Ba2Al2Zn4Ge3Au4 [P-4m2]; ML-DFT (r2SCAN); E$_{form}$ -0.43 eV atom⁻¹
Al$_{2}$BP$_{3}$O$_{12}$ [R$\bar{3}$, #148]; ML-DFT (r2SCAN); effective mass of a hole (m*$_{h}$) 8.0 mₑ
a-SiTaAlO$_{x}$ (Si:Ta:Al = 64:32:4); ML-hybrid DFT (HSE06) (remark: a learned potential made the glass); predicted band gap including tail states 5.14 eV
Sr$_{3}$Pt [P6$_{3}$22, #182]; ML-DFT (r2SCAN); B$_{0}$ 22.4 GPa
MgBeSe2 [Pmn21]; ML-r2SCAN and r2SCAN+rVV10; high-frequency dielectric constant ε$_{∞}$ 4.97
cadmium pyrovanadate [P$\bar{1}$, #2]; ML-DFT (r2SCAN); B$_{0}$ 89 GPa
SrPtIn2 [Cmcm]; ML-DFT (r2SCAN); G 29.4 GPa
Na$_{2}$Se$_{2}$O$_{7}$ [P$\bar{1}$, #2]; ML-DFT (r2SCAN); G 16.4 GPa
Hf [P6/mmm], dilute Mn solute; ML-DFT (r2SCAN); dissolution energy from the elemental solute 0.48 eV
Sr2Pt4Ge5 [Cmcm]; ML-hybrid DFT (HSE06); predicted band gap 0.00 eV
TiO$_{2}$(112) (I4$_{1}$/amd) contacted by tetragonal WSi$_{2}$(001); ML-r2SCAN+rVV10 with HSE06 band edges (remark: this method failed a lab check); electron barrier height 0.22 eV
Sr$_{3}$Cd$_{2}$As$_{4}$ [C2/m, #12]; ML-r2SCAN+rVV10; B$_{0}$ 49.2 GPa
Y$_{13}$Mn$_{6}$Re$_{6}$P$_{13}$ [Cm, #8]; ML-r2SCAN, quasi-harmonic to first order; direction-averaged linear expansion coefficient α$_{L}$(300 K) computed with the r2SCAN functional 9.0 ppm/K
AlHWClO$_{4}$ [P$\bar{3}$m1, #164]; ML-DFT (r2SCAN); electronic contribution to the dielectric constant from r2SCAN 3.45
Ru-1212 (Sr$_{2}$EuCu$_{2}$RuO$_{8}$) [P4/mmm, #123], (221) surface; ML-DFT (r2SCAN); γ$_{surf}$ 1.14 J/m²
Ti$_{2}$TaNb$_{8}$ [C2/m, #12], niobium diffusion via vacancies, path: the easiest; ML-r2SCAN on a learned potential's paths; activation barrier for hopping 0.64 eV
KBaFeWO$_{5}$F [P$\bar{1}$, #2]; ML-r2SCAN+U; effective mass of a hole (m*$_{h}$) 16.9 mₑ
Sr$_{5}$Zr$_{4}$Ti$_{4}$NiO$_{22}$ [P1, #1], silver-for-titanium substitution (AgTi); an ML model of the study of a defect (r2SCAN, against HSE06's band edges, with one trapped carrier's self-interaction removed) (remark: further charges may be stable); defect formation energy E$_{f}$ (E$_{F}$ at midgap, most favorable chemical potentials) 1.57 eV
In$_{0.8125}$Ga$_{0.1875}$As$_{0.6875}$P$_{0.3125}$/MgSe (substrate: InP(001)); ML-HSE06 + SOC (remark: this method failed a lab check); band offset CBM(MgSe) − CBM(In$_{0.8125}$Ga$_{0.1875}$As$_{0.6875}$P$_{0.3125}$) 1.05 eV
In0.1875Al0.8125P/AlAs0.5625Sb0.4375 on InP(001); ML-HSE06 + SOC (remark: this method failed a lab check); band offset VBM(In$_{0.1875}$Al$_{0.8125}$P) − VBM(AlAs$_{0.5625}$Sb$_{0.4375}$) -0.54 eV
AuSn/Si(111) interface; ML-r2SCAN with HSE06 band edges (remark: this method failed a lab check); electron barrier height 0.71 eV
Bi$_{13}$SbTe$_{3}$As$_{6}$Se$_{9}$ [P$\bar{3}$m1, #164]; ML-DFT (r2SCAN) (remark: without LO-TO splitting); highest-frequency Γ mode without LO–TO splitting 188 cm^-1
cadmium pyrophosphate [C2/c, #15]; ML-DFT (r2SCAN); predicted band gap 3.72 eV
hexagonal WS$_{2}$(0001)/tetragonal ZrO$_{2}$(001); ML-r2SCAN+rVV10 (remark: this method failed a lab check); work of separation 0.32 J/m²
rhombohedral Y$_{2}$C(10$\bar{1}$4)/monazite NdPO$_{4}$(001); ML-r2SCAN+rVV10 (remark: this method failed a lab check); work of separation 1.26 J/m²
CdMg$_{2}$AsI$_{3}$ [Pm, #6]; ML-hybrid DFT (HSE06); predicted band gap 2.45 eV
P6/mmm NbB2(10-11) on P21/c La2SiO5(010); ML-r2SCAN+rVV10 (remark: this method failed a lab check); work of separation 0.99 J/m²
In0.625Al0.25Ga0.125As/In0.5Ga0.5As on InP(001); ML-HSE06 + SOC (remark: this method failed a lab check); band offset CBM(In$_{0.5}$Ga$_{0.5}$As) − CBM(In$_{0.625}$Al$_{0.25}$Ga$_{0.125}$As) -0.18 eV
NiSb$_{2}$/Si(111) interface; ML-r2SCAN with HSE06 band edges (remark: this method failed a lab check); electron barrier height 0.63 eV
a-ZrNbLaTiO$_{x}$ (Zr:Nb:La:Ti = 41:31:17:11); ML-DFT (r2SCAN) (remark: a learned potential made the glass); ε$_{s}$ 24.0
Heusler Pd$_{2}$MnSn, (311) surface; ML-DFT (r2SCAN); E$_{vac}$ − E$_{F}$ 4.23 eV